Machine-learning estimates, not calculations

ML-estimated HSE06 gives N on O's site next to Sn on Hf's site in monoclinic HfO2 (P21/c) a binding energy (positive if they attract) (N_O(+4) + Sn_Hf(0) → N_O–Sn_Hf(+4)) of 0.36 eV.